Properties predicted by machine learning for materials that may not exist (not simulated directly)

Sc8ThN9 (I4/mmm) was studied in ML-r2SCAN, where its bare intraband plasma frequency ħω_p equals 3.30 eV.

Sr2CoSn2 (C2/m) was studied in ML-r2SCAN, where its bare intraband plasma frequency ħω_p equals 1.61 eV.

Within ML-r2SCAN, ScCu10Ir3Pt18 (P4/mmm) is found to have a bare intraband plasma frequency ħω_p of 4.12 eV.

NiPt3Zn4 (I4/mmm) was studied in ML-r2SCAN, where its bare intraband plasma frequency ħω_p equals 6.99 eV.

CaMn6P4 (P-6m2) was studied in ML-r2SCAN, where its bare intraband plasma frequency ħω_p equals 1.95 eV.

Sc5TiAg4 (P4/mmm) was studied in ML-r2SCAN, where its bare intraband plasma frequency ħω_p equals 3.43 eV.

MgNiPd4Ga2 (P4/mmm) was studied in ML-r2SCAN, where its bare intraband plasma frequency ħω_p equals 3.82 eV.

Ca2MgMoN (P4/mmm) was studied in ML-r²SCAN+rVV10, where its bare intraband plasma frequency ħω_p equals 3.96 eV.

Within ML-r2SCAN, Ti2AlInPd12 (P-1) is found to have a bare intraband plasma frequency ħω_p of 2.92 eV.

Within ML-r2SCAN, La3Rh4Sn4 (I-43m) is found to have a bare intraband plasma frequency ħω_p of 1.93 eV.

Within ML-r2SCAN, Sr2DyAlGa3 (P-31m) is found to have a bare intraband plasma frequency ħω_p of 2.80 eV.

Within ML-r2SCAN, Y3Sc2Ti4Co3Au12 (P-3m1) is found to have a bare intraband plasma frequency ħω_p of 2.79 eV.

Within ML-r2SCAN, La2Al3Si (P-6m2) is found to have a bare intraband plasma frequency ħω_p of 3.48 eV.

Within ML-r2SCAN, Pt8Sb2Si (C2/m) is found to have a bare intraband plasma frequency ħω_p of 3.75 eV.

Within ML-r2SCAN, Th3B2N3 (P2/m) is found to have a bare intraband plasma frequency ħω_p of 3.63 eV.

LaAl2 (Fd-3m) was studied in ML-r2SCAN, where its bare intraband plasma frequency ħω_p equals 3.78 eV.

Pd6BIn (C2/m) was studied in ML-r2SCAN, where its bare intraband plasma frequency ħω_p equals 5.17 eV.

Within ML-r2SCAN, Rh5NiSn2 (Pbam) is found to have a bare intraband plasma frequency ħω_p of 3.11 eV.

Within ML-r2SCAN, LaSrCuGa (F-43m) is found to have a bare intraband plasma frequency ħω_p of 3.98 eV.

Y4TlPS2 (P2/m) was studied in ML-r2SCAN, where its bare intraband plasma frequency ħω_p equals 2.83 eV.

Zr4Sc4ZnPd2Rh (I-4m2) was studied in ML-r2SCAN, where its bare intraband plasma frequency ħω_p equals 2.60 eV.

Within ML-r2SCAN, MgPdZrSn (F-43m) is found to have a bare intraband plasma frequency ħω_p of 3.82 eV.

Al3Mo2Ir (P4/mmm) was studied in ML-r2SCAN, where its bare intraband plasma frequency ħω_p equals 5.17 eV.

Nb5Co2 (C2/c) was studied in ML-r2SCAN, where its bare intraband plasma frequency ħω_p equals 2.59 eV.

Within ML-r2SCAN, LaRhFe6 (P4/mmm) is found to have a bare intraband plasma frequency ħω_p of 3.85 eV.

Within ML-r2SCAN, YGe2TiO8 (Cmmm) is found to have a bare intraband plasma frequency ħω_p of 1.55 eV.

Y2NiAuCu (P2_1/m) was studied in ML-r2SCAN, where its bare intraband plasma frequency ħω_p equals 3.34 eV.

Within ML-r2SCAN, LaMg2MnZn15Au2 (R-3m) is found to have a bare intraband plasma frequency ħω_p of 3.51 eV.

Ni2RuS4 (P-1) was studied in ML-r2SCAN, where its bare intraband plasma frequency ħω_p equals 2.56 eV.

Within ML-r2SCAN, Al5Se (Cm) is found to have a bare intraband plasma frequency ħω_p of 6.74 eV.

AgAu4Sn (C2) was studied in ML-r2SCAN, where its bare intraband plasma frequency ħω_p equals 6.29 eV.

Within ML-r2SCAN, PdZnIn (Pnma) is found to have a bare intraband plasma frequency ħω_p of 6.57 eV.